Surrogate-model predictions

ML-predicted HSE06 run on polar orthorhombic HfO2, Be_Hf substitution paired with a vacant O site finished: binding energy (positive if they attract) (between neutral defects) = 7.03 eV